# Neural-network predictions for real and hypothetical materials (not calculations)

ML-r²SCAN+rVV10 predicts that Fm-3m Al(111) on C2/c SnNb2O6(001) has a smallest cross-interface atomic separation of 1.86 Å. ML-r²SCAN+rVV10 predicts that Fm3̄m Pt(111)/F4̄3m AlP(110), lattice match 3 has a smallest cross-interface atomic separation of 2.25 Å. ML-r²SCAN+rVV10 gives Im-3m W(110) on F-43m CdSe(110) a smallest cross-interface atomic separation of 2.57 Å. ML-r²SCAN+rVV10 gives R3̄m B₁₃C₂(011̄2)/P4̄3m Cu₃VSe₄(110) a smallest cross-interface atomic separation of 1.92 Å. ML-r²SCAN+rVV10 predicts that P4̄m2 AlInP₂(112) [zincblende (110)]/Pmc2₁ AlGaN₂(010) [wurtzite (10-10)] has a smallest cross-interface atomic separation of 1.84 Å. ML-r²SCAN+rVV10 predicts that Pbca HfO₂(010)/F4̄3m CdSe(100) has a smallest cross-interface atomic separation of 2.22 Å. ML-r²SCAN+rVV10 predicts that P6₃/mmc V₂AlC(101̄0)/P6̄2m CaAgAs(101̄0) has a smallest cross-interface atomic separation of 2.37 Å. ML-r²SCAN+rVV10 gives Fm3̄m ZrN(100)/Pnma Nb₂C(100) a smallest cross-interface atomic separation of 2.19 Å. ML-r²SCAN+rVV10 predicts that Fm3̄m NbN(100)/P6₃/mmc TiSe(101̄0) has a smallest cross-interface atomic separation of 2.57 Å. ML-r²SCAN+rVV10 predicts that P6̄2m Pt₂Ge(101̄0)/C2/m Zn₂V₂O₇(111) has a smallest cross-interface atomic separation of 1.90 Å. ML-r²SCAN+rVV10 gives Fm3̄m KCl(110)/Fd3̄m LaMg₂(111) a smallest cross-interface atomic separation of 2.72 Å. ML-r²SCAN+rVV10 gives P63/mmc Ti2AlC(0001) on C2/m Pt3Si(11-1) a smallest cross-interface atomic separation of 2.49 Å. ML-r²SCAN+rVV10 gives Im3̄m W(110)/P6₃/mmc WSe₂(0001) a smallest cross-interface atomic separation of 2.59 Å. ML-r²SCAN+rVV10 predicts that R3̄m Sb₂Te₃(0001)/P3₁21 Te(101̄0) has a smallest cross-interface atomic separation of 3.52 Å. ML-r²SCAN+rVV10 gives F-43m ZnS(100) on Cmcm Ta3N5(001) a smallest cross-interface atomic separation of 1.96 Å. ML-r²SCAN+rVV10 gives P3̄m1 CaMg₂N₂(101̄1)/Pnma SrH₂(011) a smallest cross-interface atomic separation of 1.96 Å.